Machine-learning estimates, not calculations

TiN(001) on Ca-ended CaSnO3(010) (orthorhombic perovskite structure) / ML-r²SCAN+rVV10 (remark: this method failed a lab check: a work of adhesion's change between two substrates) / work of separation 1.39 J/m²
Cr(110) on Mo5Si3(101) (W5Si3 structure) / ML-r²SCAN+rVV10 (remark: this method has passed no lab check, and failed one on pairs that react) / work of separation 4.08 J/m²